# Surrogate-model predictions

ZnS(110) covered by TiRh3 by ML-r²SCAN => interface energy 0.63 J/m²
HgFeOF3 (space group P21/m), (101) surface by ML-r2SCAN+U => ionization energy 7.45 eV
LaK3As2 (space group Ibam), one potassium and one lanthanum atom with their lattice sites swapped, charge: 0 by ML-r²SCAN => energy to exchange two nearby atoms 0.82 eV
Zr4IrCu3 (space group R-3m) by ML-r2SCAN, quasi-harmonic to first order => mean linear thermal expansion at 300 K by r2SCAN 10.1 10⁻⁶/K
Zr7Ti7N20 (space group Immm) by ML-r²SCAN => bulk modulus 223 GPa
a-Bi17Ti6Ge21S56 (at.%) by ML-r2SCAN with HSE06's shift (remark: a learned potential made the glass; this method failed a lab check) => estimated Tauc gap 1.65 eV
Ga6CsO12 (space group C2/m) by ML-r2SCAN+U => formation energy -1.74 eV per atom
InBaSbF6 (space group P3m1), V_F center, growth conditions most conducive to defect formation by ML-r2SCAN with HSE06 band edges (remark: further charges may be stable) => formation energy with Fermi level in mid gap 1.17 eV
CaBr2(110) (Pnnm) covered by Co2FeAl(111) (Fm-3m) by ML-r2SCAN+rVV10 with HSE06 band edges (remark: this method failed a lab check) => electron barrier 2.24 eV
Pt2MgY (space group P4/mmm), (201) facet by ML-r²SCAN => work function 3.51 eV
CdTe(001) covered by Ni2Ga3 by ML-r²SCAN => interface energy 1.06 J/m²
β-Ga2O3(100) covered by PdSb2 by ML-r²SCAN => interface energy 1.43 J/m²
Pnma YScO3(100) on Pmn21 Cu2HgSiSe4(110) by ML-r2SCAN+rVV10 with HSE06 band edges => valence offset (film less substrate) -2.11 eV
In0.125Ga0.875As0.8125P0.1875/In0.25Al0.75As0.3125P0.6875 heterojunction, pseudomorphic on GaAs(001) by ML-HSE06 with spin–orbit coupling (remark: this method failed a lab check) => electron barrier from the first layer into the second 0.07 eV
Y7PbC7 (space group P4/mmm) by ML-r²SCAN => formation energy -0.43 eV per atom
MgAgTlCl6 (space group P-31c) by ML-r2SCAN+rVV10 => electron effective mass 0.60 electron masses
Sr2AlS8O28 (space group P21/c) by ML-r²SCAN => estimated band gap 0.00 eV
amorphous As21Ge14Ga65 by ML-r2SCAN+D3 (remark: a learned potential made the glass) => formation energy -0.38 eV/atom
GaSc3O6 (space group Cmc2_1), Sc_i center, growth conditions most conducive to defect formation by ML-r2SCAN with HSE06 band edges (remark: further charges may be stable) => formation energy with Fermi level in mid gap 3.71 eV
CoAl(110) on Pb-ended PbTiO3(100) (tetragonal perovskite structure) by ML-r2SCAN+rVV10 with HSE06 band edges => electron barrier 1.13 eV
PbHf0.5Zr0.5O3/KSb0.5Nb0.5O3 heterojunction, pseudomorphic on KNbO3(001) by an ML model of a dielectric-dependent hybrid with spin–orbit coupling (remark: this method failed a lab check) => electron barrier from the first layer into the second 0.19 eV
Re(0001) deposited on Sn-terminated CaSnO3(010) (orthorhombic perovskite structure) by ML-r2SCAN+rVV10 with HSE06 band edges => electron barrier 1.20 eV
BaO2Bi2 (space group Pnma) by ML-HSE06+D3 => estimated band gap 0.07 eV
Ga7ScGd24O48 (space group Cm), (010) facet, from the bulk band edges by ML-r²SCAN => ionization energy 4.75 eV
Ni3MgCs4S7 (space group C2/m) by ML-r²SCAN => electronic permittivity by r2SCAN 5.56
Ga(010)/1L-GaTe by ML-r2SCAN+rVV10 => unrelaxed work of separation 0.41 J/m²
AuSrSbS3 (space group Pmn2_1) by an ML model of an optimally tuned hybrid with spin-orbit coupling => estimated band gap 1.99 eV
C8H6As5Zn (space group C2/c) by ML-HSE06 => estimated band gap 2.60 eV
MnCdCs2Cl6 (space group Fm-3m) by ML-r2SCAN+U+rVV10 and HSE06 => electronic permittivity 3.20
Ca3BiSnO4 (space group Aem2) by ML-r²SCAN => formation energy -2.38 eV per atom
ScAs3Se6 (space group P2_1) by ML-r2SCAN+rVV10 => electron effective mass 0.58 electron masses
Mo3W2Nb2 (space group C2/m) by ML-r²SCAN => plasma frequency 6.71 eV